- potassium hexachlorotellurate in Fm-3m, No. 225, (110) slab: ML-r2SCAN+rVV10 filled surface states above valence top 0.11 eV
- SrAgF3 in Pnma, (001) surface: ML-DFT-r2SCAN filled surface states above valence top 0.14 eV
- scandium niobate in Pbcn, No. 60, (110) slab: ML-DFT-r2SCAN filled surface states above valence top 0.21 eV
- strontium metaantimonate in P21/c, No. 14, (010) slab: ML-DFT-r2SCAN filled surface states above valence top 0.7 eV
- BaMn3(PO4)3 in Imma, (011) surface: ML-r2SCAN+U filled surface states above valence top 0.20 eV
- barium magnesium fluoride in Cmcm, No. 63, (100) slab: ML-DFT-r2SCAN filled surface states above valence top 0.34 eV
- Cu2PdF8 in P21/c, (10-1) surface: ML-DFT-r2SCAN filled surface states above valence top 0.27 eV
- Al12Cr7P7O45 in P21/c, No. 14, (010) slab: ML-DFT-r2SCAN filled surface states above valence top 0.43 eV
- yttrium oxide in Ia-3, No. 206, (111) slab: ML-DFT-r2SCAN filled surface states above valence top 0.6 eV
- YAgOS in P4/nmm, No. 129, (101) slab: ML-DFT-r2SCAN filled surface states above valence top 0.55 eV
- C26H34Cl2N6O4 in P-1, No. 2, (010) slab: ML-DFT-r2SCAN filled surface states above valence top 0.17 eV
- RbLiI2 in Cmcm, No. 63, (001) slab: ML-r2SCAN+rVV10 filled surface states above valence top 0.33 eV